Learned estimates of DFT results for possibly hypothetical materials (not calculations).

| formula | symmetry | theory | color coordinate L* |
|---|---|---|---|
| Ca5Rh6In | Immm | ML-r²SCAN | 78.0 |